These calculated values have been blurred a little, so none is exact

4H-SiC, C–P defect pair (C_i–P_Si)
functional: approximate HSE06
binding energy of the complex for P_Si^• + C_i^× → (P_Si-C_i)^• (positive means attraction): 0.27 eV

anatase (TiO2), F–Al defect pair (F_O–Al_Ti)
functional: approximate HSE06
binding energy of the complex for Al_Ti^× + F_O^• → (Al_Ti-F_O)^• (positive means attraction): 0.21 eV

monoclinic Ga2O3, vacancy–Ti defect pair (V_Ga–Ti_Ga)
functional: approximate HSE06
remark: v_Ga can rearrange into a lower defect
binding energy of the complex for Ti_Ga^• + V_Ga′′′ → (Ti_Ga-V_Ga)′′ (positive means attraction): 1.76 eV

HfZrO4 (space group Pc), La on Hf's site next to Ti on Hf's site, an ordered alloy
functional: approximate HSE06
binding energy of the complex for La_Hf′ + Ti_Hf′ → (La_Hf-Ti_Hf)′′ (positive means attraction): -0.03 eV

Si, Si–Sn defect pair (Si_i–Sn_Si)
functional: approximate HSE06
binding energy of the complex for Sn_Si^× + Si_i′ → (Sn_Si-Si_i)′ (positive means attraction): -0.01 eV

zinc-blende CdTe (space group F-43m), Ga on Cd's site next to a vacancy of Cd
functional: approximate HSE06
binding energy of the complex for Ga_Cd^• + V_Cd^× → (Ga_Cd-V_Cd)^• (positive means attraction): 0.04 eV

zinc-blende GaAs (space group F-43m), As on Ga's site next to As on Ga's site
functional: approximate HSE06
binding energy of the complex for As_Ga^• + As_Ga^• → (As_Ga-As_Ga)^•• (positive means attraction): -0.19 eV

c-In2O3, vacancy–Mg defect pair (V_In–Mg_In)
functional: approximate HSE06
remark: Mg_In–v_In(+2) can rearrange into a lower defect; the host may rearrange around Mg_In–v_In(+2); v_In(+2) can rearrange into a lower defect; the host may rearrange around v_In(+2)
binding energy of the complex for Mg_In^× + V_In^•• → (Mg_In-V_In)^•• (positive means attraction): 0.99 eV

monoclinic ZrO2 (space group P21/c), Hf–Al defect pair (Hf_Zr–Al_Zr)
functional: approximate HSE06
remark: the host may rearrange around Al_Zr–Hf_Zr(+1); the host may rearrange around Al_Zr(+1)
binding energy of the complex for Al_Zr^• + Hf_Zr^× → (Al_Zr-Hf_Zr)^• (positive means attraction): -0.23 eV

alpha-quartz SiO2, O–Ge defect pair (O_i–Ge_Si)
functional: approximate HSE06
binding energy of the complex for Ge_Si^× + O_i′ → (Ge_Si-O_i)′ (positive means attraction): 0.1 eV

indium phosphide InP, Zn–Cd defect pair (Zn_In–Cd_In)
functional: approximate HSE06
binding energy of the complex for Cd_In′ + Zn_In′ → (Cd_In-Zn_In)′′ (positive means attraction): -0.6 eV

zircon (ZrSiO4), H–Al defect pair (H_i–Al_Si)
functional: approximate HSE06
binding energy of the complex for Al_Si^× + H_i^• → (Al_Si-H_i)^• (positive means attraction): 0.5 eV